Estimates, from a fitted model

# ML-estimated band gap [electron volts]
BaB2Te5O14, 3.83
Pr2O1.8Te1.2, 2.28
Al3.85Ga0.15Si3, 1.03
I-42d AgGa0.8Al0.2Se2, 1.95
R-3 Co0.9Ni0.1TiO3, 2.21
Cmcm CsCeZn0.8Pt0.2S3, 2.33
K2In2F6, 4.31
Sn0.988As0.012S, 1.13
InAl5H2P, 1.36
LiCd2AlO4, 3.50
Dy4Ti0.9Zr0.1Se4O4, 0.29
Si2Se3, 2.47
Cu2.03Zn1.04Ge0.66Sn0.0465Si0.2635Se4, 1.46
Ba4Y2Cu2O9, 1.91
P4/mmm FeSbYO4Cl, 1.95
CsPb0.95Ge0.05Br3, 2.26
As1.2P0.8PbO6, 4.48
CeGe6NO10, 3.40
NaCdSb, 0.50
MnSeF, 2.26
Na2Hg3(GeSe4)2, 2.02
Fm-3m Rb2NaSbCl6, 3.00
Cu3B7ClO13, 3.47
Hg0.92Mg0.08Cl, 3.11
Fm-3m Cs3TbI6, 3.85
AgRhS2, 1.09
Fe0.96Zn0.04Br2, 4.05
R-3m Ba2Fe3GaO8, 2.11
NbMn2InO6, 2.45
Nd2MnCoO6, 1.26
CsTi0.4S1.6O6, 3.33
Bi1.99Y0.01S3, 1.25